Rough figures, taken from calculations and perturbed at random

* wurtzite GaN, substitutional Mn on the Ga site paired with P substituting for N at nearest-neighbour distance: approximate HSE06 association energy for Mn_Ga(-1) + P_N(0) → Mn_Ga–P_N(-1) 0.28 eV